Machine-learning estimates, not calculations

ML-estimated r²SCAN+rVV10 gives a cubic La(111)/MoP₂(111) junction a work of separation of 2.91 J/m².